Surrogate-model predictions for materials that may not exist.

With ML-HSE06 hybrid DFT, we obtain for Li7CdV8O16 (P-1, No. 2) an estimated bandgap of 1.69 eV.

Calculations on Mg2AuRhO4 (P2/m) with ML-r²SCAN+rVV10 yield an estimated bandgap of 0.89 eV.

With ML-r²SCAN+rVV10, we obtain for cubic NaF(100) on top of trigonal MgI2(0001), coincidence cell 2 (remark: this method failed a lab check) a work of interfacial separation of 0.18 J m⁻².

With ML-r²SCAN+rVV10, we obtain for melt-quenched amorphous Ge9Fe73S18 (remark: a learned potential made the glass) a mass density of 6.92 g cm⁻³.

Calculations on Pa vacancy (V(Pa)) diffusion in PaSbO5 (Pmma, No. 51) (ion charge: 1, path: the easiest) with ML-r²SCAN on a learned potential's paths yield a barrier height for migration of 3.05 eV.

With an ML model of a dielectric-dependent hybrid + spin-orbit coupling, we obtain for the SrZrO3/KNb0.5Ta0.5O3 heterojunction (substrate: Ba0.5Ca0.5HfO3(001)) (remark: this method failed a lab check) a valence band step from KTa0.5Nb0.5O3 to SrZrO3 of -0.62 eV.

With ML-r²SCAN+rVV10, we obtain for melt-quenched amorphous Ta33Ag9Se58 (remark: a learned potential made the glass) a mass density of 8.31 g cm⁻³.

With ML-r²SCANh, we obtain for PbTi3O7 (P2_1/m, No. 11) an electronic part of the relative permittivity (ε_el) of 5.62.

With ML-HSE06 hybrid DFT, we obtain for KBa5Ge4Bi2P (P-1, No. 2) an estimated bandgap of 0.69 eV.

With an ML model of a learned potential, we obtain for melt-quenched amorphous Si0.57Ta0.22Al0.21O1.002N0.668 a mass density of 4.13 g cm⁻³.

Calculations on LaMoN3 (Pna2_1, No. 33) with ML-HSE06 hybrid DFT yield an estimated bandgap of 1.77 eV.

Calculations on Li on Ca's site in CaSn2F6 (P-1) with ML-r²SCAN+rVV10 with HSE06 band edges (remark: further charges may be stable) yield a (-1/0) charge transition level above the VBM of 1.26 eV.

With ML-r2SCAN meta-GGA, we obtain for crystalline PdW on amorphous Al2O3 (remark: a learned potential made the glass) an ideal work of separation with unrelaxed surfaces of 2.04 J m⁻².

With ML-r²SCAN+rVV10, we obtain for Pm-3m Ba3SnO(110) on Pnma SrIn2O4(100) (remark: this method failed a lab check) a work of interfacial separation of 2.04 J m⁻².

With an ML model of a dielectric-dependent hybrid + spin-orbit coupling, we obtain for the SrSnO3/KNb0.75Ta0.25O3 heterojunction (substrate: NaNbO3(001)) (remark: this method failed a lab check) a valence band step from KTa0.25Nb0.75O3 to SrSnO3 of -0.52 eV.

With ML-r2SCAN meta-GGA, we obtain for sodium lutetium sulfide (R-3m, No. 166) (T/K = 300) an isotopically pure lattice thermal conductivity of 4.7 W/(m K).

With ML-HSE06 hybrid DFT, we obtain for LuYAl2O6 (P21/m) a heat of formation of -3.46 eV/atom.

Calculations on NaCu2Te2 (P-3m1, No. 164) with ML-optB86b-vdW yield a heat of formation of -0.29 eV/atom.

With ML-r2SCAN meta-GGA, we obtain for Os3Au (P6_3/mmc, No. 194) a K_0 of 316 GPa.

With ML-HSE06 hybrid DFT, we obtain for YZn3As3 (P6_3/mmc, No. 194) an estimated bandgap of 0.73 eV.

With ML-HSE06 hybrid DFT, we obtain for BaGe6P2S16 (P1, No. 1) an estimated bandgap of 3.03 eV.

Calculations on a neutral vacancy on the O sublattice in aeschynite-type DyCrWO6 (O-rich limit) with ML-r2SCAN meta-GGA yield a formation enthalpy of 5.46 eV.

With ML-r2SCAN meta-GGA, we obtain for Li6TaTe4I3 (R3, No. 146) an effective mass of a hole (m*_h) of 1.81 m_e.

Calculations on CeIrGa (Pnma, No. 62) with ML-r2SCAN meta-GGA yield a heat of formation of -0.90 eV/atom.

With ML-r2SCAN meta-GGA, we obtain for melt-quenched amorphous Si18Se63S19 (remark: a learned potential made the glass) a static dielectric constant of 6.06.

With ML-r2SCAN meta-GGA, we obtain for Hf3CoRh2Bi3 (Imm2, No. 44) a heat of formation of -0.56 eV/atom.

Calculations on CdCa2As2O8 (R-3, No. 148) with ML-r2SCAN meta-GGA yield an electronic part of the relative permittivity (ε_el) of 3.35.

Calculations on O vacancy (V(O)) diffusion in strontium iron niobate (P2_1/c, No. 14) (ion charge: -2, path: the easiest) with ML-r²SCAN+U on a learned potential's paths yield a barrier height for migration of 0.78 eV.

Calculations on Ti2N(110) (anti-rutile type) with an Ir(111) overlayer with ML-r²SCAN+rVV10 (remark: this method failed a lab check) yield a work of separation (WoS) of 4.62 J m⁻².

With ML-r²SCAN with HSE06 band edges, we obtain for a substitutional Zr impurity at the In site in strontium indate (P1, No. 1) (remark: further charges may be stable) a (0/+1) charge transition level above the VBM of 2.87 eV.

Calculations on a neutral La vacancy in LaRu2Pt2 (P4/nmm) (La-rich) with ML-r2SCAN meta-GGA yield a formation enthalpy of 5.04 eV.

With ML-r²SCAN+rVV10 with HSE06 band edges, we obtain for N on Te's site in CaZn2Te2 (P-3m1) (in the growth that favours it most) (remark: further charges may be stable) a defect formation energy at mid-gap of 1.77 eV.